monolayer GaSe on VTe2
functional: ML-r2SCAN+rVV10 with HSE06 band edges
remark: this method failed a lab check
n-type Schottky barrier: 1.42 eV

hexagonal NbAu₂(101̄0) on cubic TaIr₃(111)
functional: ML-r2SCAN+rVV10
remark: this method failed a lab check
work per unit area to separate the interface into two free surfaces: 5.30 J m-2

Ir₃Ca₄O₁₀ (#64), V_Ca⁰, calcium-rich environment
functional: ML-r2SCAN
formation energy: 6.26 eV

TiSi₂N₄ (#12)
functional: ML-r2SCAN
high-frequency dielectric constant: 6.57

InTlK₂F₆ (#225)
functional: ML-r2SCAN
E_form: -2.70 eV/atom

Ba3CoRhO6 (C2/c)
functional: ML-r2SCAN+U and HSE06
high-frequency dielectric constant: 4.77

β-In₀.₂₅Ga₁.₇₅O₃/β-In₀.₅Ga₁.₅O₃, (010) orientation, at the in-plane lattice constant of β-Ga₂O₃
functional: an ML model of a dielectric-dependent hybrid + spin-orbit coupling
remark: this method failed a lab check
ΔE_v (β-In₀.₂₅Ga₁.₇₅O₃ relative to β-In₀.₅Ga₁.₅O₃): -0.07 eV

In₀.₅Ga₀.₅P/Al₀.₃₇₅Ga₀.₆₂₅As₀.₈₁₂₅P₀.₁₈₇₅, (001) orientation, at the in-plane lattice constant of GaAs
functional: ML-HSE06 + spin-orbit coupling
remark: this method failed a lab check
ΔE_v (In₀.₅Ga₀.₅P relative to Al₀.₃₇₅Ga₀.₆₂₅As₀.₈₁₂₅P₀.₁₈₇₅): -0.20 eV

Na in Au at 600 K
functional: ML-r2SCAN
free energy of solute segregation to grain boundaries: -0.24 eV

Pb₃Zr₅Sb (0001) (#193)
functional: ML-r2SCAN
workfunction: 3.54 eV

PrKO₂ (101̄4) (#166)
functional: ML-r2SCAN+rVV10
remark: 4f levels left out
ionization energy: 3.91 eV

GaPdSr₂ (#38)
functional: ML-r2SCAN+rVV10
shear modulus G: 13.9 GPa